Estimated by a model fitted to DFT

{"formula": "zinc-blende SiGe", "case": "Ge-site F next to the C interstitial (F_Ge–C_i), an ordered alloy", "xc": "surrogate HSE06", "binding energy (positive if they attract) (between neutral defects) [eV]": 3.22}
{"formula": "BN", "sg": "#216", "case": "N-site F next to the Mn interstitial (F_N–Mn_i)", "xc": "ML-HSE06", "binding energy (positive if they attract) (F_N(0) + Mn_i(+1) → F_N–Mn_i(+1)) [eV]": 2.37}
{"formula": "bixbyite In2O3", "case": "In-site Re next to the Be interstitial (Re_In–Be_i)", "xc": "surrogate HSE06", "binding energy (positive if they attract) (Fermi level at mid-gap) [eV]": -1.96}
{"formula": "alpha-SnO", "case": "Cr interstitial next to the Sn self-interstitial (Cr_i–Sn_i)", "xc": "ML-predicted HSE06", "binding energy (positive if they attract) (Cr_i(0) + Sn_i(0) → Cr_i–Sn_i(0)) [eV]": 0.82}
{"formula": "bromellite (BeO)", "case": "Be-site Hf next to the Co interstitial (Hf_Be–Co_i)", "xc": "ML-HSE06", "binding energy (positive if they attract) (Fermi level at the valence band's top) [eV]": -3.11}
{"formula": "rutile GeO2", "case": "Ge-site K next to a missing O atom (KGe–VO)", "xc": "ML-predicted HSE06", "binding energy (positive if they attract) (between neutral defects) [eV]": 6.12}
{"formula": "HfSiO4", "sg": "I41/amd", "case": "Si on Hf's site next to interstitial vanadium (V, which isn't a vacancy)", "xc": "ML-estimated HSE06", "binding energy (positive if they attract) (Si_Hf(-1) + vanadium_i(0) → Si_Hf–vanadium_i(-1)) [eV]": 3.23}
{"formula": "4H-SiC", "sg": "#186", "case": "Si-site Sc next to C-site Y (ScSi–YC)", "xc": "ML-estimated HSE06", "binding energy (positive if they attract) (Fermi level at the conduction band's bottom) [eV]": -0.16}
{"formula": "HfZrO4 (hafnium zirconium oxide)", "sg": "#7", "case": "Zr-site Ga next to Zr-site Ti (GaZr–TiZr), an ordered alloy", "xc": "estimated HSE06", "binding energy (positive if they attract) (Ga_Zr(-1) + Ti_Zr(-1) → Ga_Zr–Ti_Zr(-2)) [eV]": -0.05}
{"formula": "alpha-GaN", "case": "Ga-site La next to Ga-site Mg (LaGa–MgGa)", "xc": "estimated HSE06", "binding energy (positive if they attract) (La_Ga(0) + Mg_Ga(-1) → La_Ga–Mg_Ga(-1)) [eV]": 0.04}
{"formula": "alpha-Al2O3", "sg": "R-3c", "case": "Sn on Al's site next to interstitial Co", "xc": "surrogate HSE06", "binding energy (positive if they attract) (Sn_Al(+1) + Co_i(+1) → Sn_Al–Co_i(+2)) [eV]": -0.36}
{"formula": "antiferrodistortive SrTiO3", "case": "O-site N next to Ti-site Si (NO–SiTi)", "xc": "surrogate HSE06", "binding energy (positive if they attract) (N_O(+2) + Si_Ti(0) → N_O–Si_Ti(+2)) [eV]": 0.46}
{"formula": "baddeleyite (ZrO2)", "case": "oxygen divacancy (VO–VO)", "xc": "ML-HSE06", "binding energy (positive if they attract) (v_O(+1) + v_O(+1) → v_O–v_O(+2)) [eV]": -0.07}
{"formula": "wurtzite ZnO", "case": "Zn-site Ca next to the Li interstitial (Ca_Zn–Li_i)", "xc": "ML-estimated HSE06", "binding energy (positive if they attract) (Ca_Zn(0) + Li_i(+1) → Ca_Zn–Li_i(+1)) [eV]": 0.06}
{"formula": "wurtzite AlN", "sg": "#186", "case": "N-site Cl next to Al-site Ge (ClN–GeAl)", "xc": "estimated HSE06", "binding energy (positive if they attract) (Cl_N(+2) + Ge_Al(-1) → Cl_N–Ge_Al(+1)) [eV]": 2.28}
{"formula": "cubic Sc2O3", "sg": "Ia-3", "case": "Hf on Sc's site next to Nb on Sc's site", "xc": "ML-estimated HSE06", "binding energy (positive if they attract) (Hf_Sc(+1) + Nb_Sc(+1) → Hf_Sc–Nb_Sc(+2)) [eV]": -0.14}
{"formula": "monoclinic Ga2O3", "case": "O-site Cl next to Ga-site P (ClO–PGa)", "xc": "ML-HSE06", "binding energy (positive if they attract) (between neutral defects) [eV]": 0.38}
{"formula": "2H-WS2", "sg": "#194", "case": "W-site Hf next to W-site Na (HfW–NaW)", "xc": "ML-HSE06", "binding energy (positive if they attract) (Fermi level at mid-gap) [eV]": 0.19}
{"formula": "C-type Y2O3", "case": "O-site Cl next to a missing Y atom (ClO–VY)", "xc": "ML-estimated HSE06", "binding energy (positive if they attract) (between neutral defects) [eV]": 6.04}
{"formula": "diamond cubic Si", "case": "Cl interstitial next to the O interstitial (Cl_i–O_i)", "xc": "ML-estimated HSE06", "binding energy (positive if they attract) (Cl_i(+1) + O_i(0) → Cl_i–O_i(+1)) [eV]": 0.72}
{"formula": "anatase TiO2", "sg": "#141", "case": "Ti-site Y next to the C interstitial (Y_Ti–C_i)", "xc": "ML-HSE06", "binding energy (positive if they attract) (Fermi level at mid-gap) [eV]": 0.49}
{"formula": "Cu2O", "sg": "Pn-3m", "case": "La on Cu's site next to a vacancy of Cu", "xc": "ML-predicted HSE06", "binding energy (positive if they attract) (Fermi level at mid-gap) [eV]": 1.99}
{"formula": "polar orthorhombic HfO2", "sg": "#29", "case": "Hf-site Be next to Hf-site Li (BeHf–LiHf)", "xc": "estimated HSE06", "binding energy (positive if they attract) (Be_Hf(0) + Li_Hf(-1) → Be_Hf–Li_Hf(-1)) [eV]": 1.82}
{"formula": "zinc-blende GaAs", "sg": "F-43m", "case": "F on As's site next to interstitial Li", "xc": "surrogate HSE06", "binding energy (positive if they attract) (F_As(+2) + Li_i(+1) → F_As–Li_i(+3)) [eV]": -0.39}